None of the values below was calculated or measured; each is a machine-learned estimate of what the named method would yield. Some random noise has been added.

For a system consisting of S at a site normally held by Si adjacent to substitutional F in Si, the estimated HSE06 association energy (energy released on pairing, with all species neutral) is 2.5 eV.
For the neutral binding energy (referenced to the two isolated neutral defects, positive if pairing is favoured) for an extra Hf atom between lattice sites next to substitutional Nb on the Si site in Si, the estimated HSE06 value is about 1.6 eV.
The estimated HSE06 value of the association energy (energy released on pairing, with all species neutral) for the 1NN complex of a substitutional Co atom with the Na_i defect in Ge (Fd-3m) is about 1.14 eV.
Question: For a single S interstitial added to the dopant-decorated vacancy S3V in germanium, what is the neutral-interstitial binding energy in estimated HSE06? Answer: about 2.1 eV.
Q: What is the estimated HSE06 neutral-pair binding energy for Ge containing the Si_Ge substitutional defect and the W interstitial as nearest neighbours? A: 0.35 eV.
The incremental binding energy (separate cluster and interstitial minus the combined complex, all neutral) for the In2V complex in Ge (Fd-3m) after capturing Al at an interstitial site, according to estimated HSE06, is about 3.1 eV.
In the estimated HSE06 description of interstitial Co added to the Se3V cluster in silicon (remark: all defects neutral), the interstitial trapping energy is 1.5 eV.
For the pair binding strength (energy by which the neutral pair lies below its separate neutral constituents) of Zn at an interstitial site with Se on the Si sublattice as its nearest neighbour in silicon, estimated HSE06 yields 0.90 eV.
For the defect in silicon made by adding interstitial Ti to the Se4V complex (remark: all defects neutral), the interstitial trapping energy at the estimated HSE06 level of theory is about 0.3 eV.
Result for the vacancy-centred C4V cluster in Ge (Fd-3m) after capturing interstitial Zr, estimated HSE06 level, trap binding energy (last interstitial only, all species neutral, positive if trapped): about 6.1 eV.
Estimated HSE06 predicts the binding energy for substitutional C as a nearest neighbour of S occupying one Si site in Si (remark: all defects neutral) to be 1.2 eV.
